# Estimates from a network trained on simulations for real and hypothetical materials (not first-principles results)

Q: What does ML-r²SCAN with hybrid band edges give for amorphous Al0.8Zr0.2O0.97N0.42 on GaN (remark: a learned potential made the glass; this method failed a lab check)?
A: The conduction-band offset ΔEc (barrier for electrons) is 1.67 eV.

Q: What does ML-r²SCAN with hybrid band edges, after melting in r²SCAN give for amorphous Zr0.7Ge0.3O2 on Si (remark: this method failed a lab check)?
A: The conduction-band offset ΔEc (barrier for electrons) is 1.24 eV.

Q: What does ML-r²SCAN with hybrid band edges give for a-Ta0.7Ti0.3O2.35 in contact with Si (remark: a learned potential made the glass; this method failed a lab check)?
A: The conduction-band offset ΔEc (barrier for electrons) is 0.45 eV.

Q: What does ML-r²SCAN with hybrid band edges give for amorphous Ti0.8Zr0.2O2 on monolayer WSe2 (remark: a learned potential made the glass; this method failed a lab check)?
A: The conduction-band offset ΔEc (barrier for electrons) is -0.20 eV.

Task: estimate the ML-r²SCAN with hybrid band edges result for a-Si0.6Dy0.4O1.8 in contact with 4H-SiC (remark: a learned potential made the glass; this method failed a lab check; 4f levels left out).
Answer: conduction-band offset ΔEc (barrier for electrons) 1.85 eV

Q: What does ML-r²SCAN with hybrid band edges give for a-Si0.6Ti0.4S1.71N0.19 in contact with 4H-SiC (remark: a learned potential made the glass; this method failed a lab check)?
A: The conduction-band offset ΔEc (barrier for electrons) is 0.67 eV.

Task: estimate the ML-r²SCAN with hybrid band edges result for a-Al0.7Y0.3O1.5 in contact with WS2 monolayer (remark: a learned potential made the glass; this method failed a lab check).
Answer: conduction-band offset ΔEc (barrier for electrons) 2.33 eV

Q: What does ML-r²SCAN with hybrid band edges give for a-Ti0.7Ge0.3O2 in contact with MoS2 monolayer (remark: a learned potential made the glass; this method failed a lab check)?
A: The conduction-band offset ΔEc (barrier for electrons) is 0.81 eV.